Calculated results with some random noise added

{"formula": "HfO2", "sg": "Pca21", "case": "interstitial H next to La on the Hf sublattice", "xc": "approximate HSE06", "remark": "the host may rearrange around La_Hf–H_i(+2)", "transition level for +2/+1 relative to the VBM [eV]": 0.79}
{"formula": "α-Al2O3", "sg": "R-3c", "case": "substitutional Mg on the Al site and one Hf atom in place of a host Al atom side by side", "xc": "approximate HSE06", "transition level above valence band (-1/-2) [eV]": 7.77}
{"formula": "diamond cubic Si", "sg": "Fd-3m", "case": "vacancy of Si next to interstitial Li", "xc": "approximate HSE06", "remark": "the atom fills the vacancy", "(0/-1) level measured from the valence band maximum [eV]": 0.72}
{"formula": "α-quartz SiO2", "case": "nearest-neighbour pair of one O atom in an interstitial position and the Hf-on-Si substitution", "xc": "approximate HSE06", "transition level above valence band (0/-1) [eV]": 3.41}
{"formula": "cubic diamond (C)", "case": "As occupying one C site and O substituting for C side by side", "xc": "approximate HSE06", "energy of the +2/+1 transition above the valence band top [eV]": 0.32}